| crystal | theory | remark | density [g/cm³] |
|---|---|---|---|
| a-Te-Ge-Si-Ag (33 at.% Ge, 15 at.% Si and 5 at.% Ag, balance Te) | ML-r2SCAN+rVV10 | a learned potential made the glass | 5.24 |
| a-Te-Sb-As (38 at.% Sb and 8 at.% As, balance Te) | ML-r2SCAN+rVV10 | a learned potential made the glass | 5.81 |
| amorphous Si66B25Na9 oxide | ML-r2SCAN+rVV10 | a learned potential made the glass | 2.15 |
| amorphous gallium barium oxide (Ga0.92Ba0.08O1.46) | ML-r2SCAN+rVV10 | a learned potential made the glass | 5.21 |
| a-LaSiON (26.2 at.% La, 15.4 at.% Si, 35 at.% O and 23.4 at.% N) | ML-r2SCAN+rVV10 | a learned potential made the glass | 5.39 |
| a-Se-S-Ge (43 at.% S and 4 at.% Ge, balance Se) | ML-r2SCAN+rVV10 | a learned potential made the glass | 3.28 |
| a-Ti-Te-Ga-Sb (30 at.% Te, 25 at.% Ga and 7 at.% Sb, balance Ti) | ML-r2SCAN+rVV10 | a learned potential made the glass | 5.60 |
| amorphous aluminum scandium lanthanum oxide (Al0.7Sc0.18La0.12O1.5) | ML-r2SCAN+rVV10 | a learned potential made the glass | 3.78 |
| a-TiAlTaON (26.5 at.% Ti, 10.1 at.% Al, 5.5 at.% Ta, 10.4 at.% O and 47.5 at.% N) | ML-r2SCAN+rVV10 | a learned potential made the glass | 4.88 |
| amorphous Ni73Zr24P3 | ML-DFT (r2SCAN) | a learned potential made the glass | 8.30 |
| a-Se-Sb-Ca (39 at.% Sb and 11 at.% Ca, balance Se) | ML-r2SCAN+rVV10 | a learned potential made the glass | 5.11 |
| a-Te-Se-Sb (41 at.% Se and 4 at.% Sb, balance Te) | ML-r2SCAN+rVV10 | a learned potential made the glass | 5.30 |